intermetallic ScRuAl₄ (No. 51) by ML-r²SCAN -> estimated band gap Eg 0.00 eV